ML estimates for materials that may not exist (not simulated directly):

According to ML-r2SCAN, quasi-harmonic to first order, monoclinic NH4Co(HCO2)Cl2 in C2/c, #15 has an average linear CTE at room temperature (r2SCAN) of 20.5 ppm/°C.
At the ML-r2SCAN meta-GGA level, melt-quenched amorphous Zr–La–Ta–O (26.1 at.% Zr, 5.4 at.% La, 2.4 at.% Ta and 66.2 at.% O) (remark: a learned potential made the glass) shows an εs of 24.1.
At the ML-r2SCAN+rVV10 level, Cs2CuTaSe4 in P2/c shows an electron band mass of 2.55 m0.
According to ML-r2SCAN meta-GGA, orthorhombic Ti3TcSnO10 in Pmmm, #47 has a formation enthalpy of -2.67 eV/atom.
According to ML-r2SCAN+rVV10, melt-quenched amorphous Si–Ta–Al–O (16.8 at.% Si, 12.4 at.% Ta, 2.5 at.% Al and 68.3 at.% O) (remark: a learned potential made the glass) has a formation energy per atom of -2.98 eV/atom.
At the ML-r2SCAN meta-GGA level, the Al host with Ta solute at T = 450 K shows a grain boundary segregation free energy of -0.32 eV.
According to ML-r2SCAN+rVV10 with HSE06 band edges, ZnTiO3 (10-14) covered by Ta2AlC (0001) (remark: this method failed a lab check) has a ΦBn of 0.77 eV.
At the ML-r2SCAN meta-GGA level, the monoclinic K3TlSc2Te6(010) surface in C2/c, #15 shows an ionization potential of 4.54 eV.
At the ML-r2SCAN with HSE06 band edges level, YSb on top of H-terminated diamond (001) (remark: this method failed a lab check) shows a ΦBn of 3.94 eV.
According to ML-r2SCAN with HSE06's shift, amorphous Ta68Zn32 oxide (remark: a learned potential made the glass; this method failed a lab check) has an estimated Tauc gap of 4.71 eV.
According to ML-DFT-LDA, the hexagonal Hf3NiC2(10-10) surface in P63/mmc, #194 has an E_surf of 2.22 J m-2.
According to ML-r2SCAN+U, monoclinic FeGe(SO4)3 in Cc, #9 has a modulus of elasticity in shear of 34.5 GPa.